Hf2Ni on BAs(001) was studied in ML-DFT (r2SCAN), where its interface energy equals 0.3 J/m². Within ML-DFT (r2SCAN), a ZrZn2/Ga2AsSb (110) Schottky junction is found to have an interface energy of 0.3 J/m². Within ML-DFT (r2SCAN), a Re2P/Si (001) Schottky junction, with Zn segregated at the interface is found to have an interface energy of 1.3 J/m². a Ta2B/Si (111) Schottky junction, with Au segregated at the interface was studied in ML-DFT (r2SCAN), where its interface energy equals 1.1 J/m². Within ML-DFT (r2SCAN), a NbRh3/β-Ga2O3 (100) Schottky junction is found to have an interface energy of 1.7 J/m². Y5Ge3 on AlP(001) was studied in ML-DFT (r2SCAN), where its interface energy equals -0.1 J/m². Er on α-Ga2O3(0001) was studied in ML-DFT (r2SCAN), where its interface energy equals -7.1 J/m². Within ML-DFT (r2SCAN), Mo5Si3 on CdS(0001) is found to have an interface energy of 1.3 J/m². a Fe3Ge/CdZnTe2 (001) Schottky junction was studied in ML-DFT (r2SCAN), where its interface energy equals 2.0 J/m². a GdB6/SiGe (001) Schottky junction was studied in ML-DFT (r2SCAN), where its interface energy equals 1.2 J/m². Within ML-DFT (r2SCAN), a W/ZnSe (110) Schottky junction is found to have an interface energy of 2.1 J/m². a MoPt2Si3/AlN (0001) Schottky junction was studied in ML-DFT (r2SCAN), where its interface energy equals 1.7 J/m². Within ML-DFT (r2SCAN), a PtSn2/ZnTe (001) Schottky junction is found to have an interface energy of 0.7 J/m². Mn3Si on Ge(110) was studied in ML-DFT (r2SCAN), where its interface energy equals 1.9 J/m². a WN/6H-SiC (000-1) Schottky junction was studied in ML-DFT (r2SCAN), where its interface energy equals -0.8 J/m². Within ML-DFT (r2SCAN), an YNi/InGaAs2 (001) Schottky junction is found to have an interface energy of -1.4 J/m². Within ML-DFT (r2SCAN), a LaS/Ge (001) Schottky junction is found to have an interface energy of 0.7 J/m². an IrO2/BeTe (110) Schottky junction was studied in ML-DFT (r2SCAN), where its interface energy equals -3.7 J/m². Within ML-DFT (r2SCAN), a Pt2Ga3/ZnTe (001) Schottky junction is found to have an interface energy of 0.8 J/m². a Sb/InGaAs2 (001) Schottky junction was studied in ML-DFT (r2SCAN), where its interface energy equals 0.5 J/m². RhGe on H-terminated diamond(110) was studied in ML-DFT (r2SCAN), where its interface energy equals 0.5 J/m². Within ML-DFT (r2SCAN), a Hf5Ga3/CdTe (001) Schottky junction is found to have an interface energy of 0.2 J/m². Within ML-DFT (r2SCAN), a VH2/CdZnTe2 (001) Schottky junction is found to have an interface energy of 1.1 J/m². Within ML-DFT (r2SCAN), a LaSi/InGaAs2 (001) Schottky junction is found to have an interface energy of -0.9 J/m².